A fitted model's guesses for possibly hypothetical materials.

## YSc2Al3Se9 (space group Cm)
ML-r2SCAN meta-GGA results
electronic permittivity by r2SCAN: 6.12

## Co2Ga3Be2B2AsO14 (space group P-1)
ML-HSE06, on the structure from r²SCAN results
electronic permittivity: 3.57

## ThK2Cl6 (space group P4_2/mnm)
ML-r2SCAN meta-GGA results
electronic permittivity by r2SCAN: 2.49

## CuBiS2 (space group Pnma)
ML-r2SCAN meta-GGA results
electronic permittivity: 13.2

## Cu2InBSe4 (space group I-42m)
ML-r2SCAN meta-GGA results
electronic permittivity by r2SCAN: 9.9

## Sc2Zn2O5 (space group Pc)
ML-r2SCAN meta-GGA results
electronic permittivity: 4.25

## MoSiP3O11 (space group R-3c)
ML-HSE06 hybrid DFT results
electronic permittivity: 2.60

## UGaInCl6 (space group P-31c)
ML-r²SCAN+rVV10 and HSE06 results
electronic permittivity: 3.50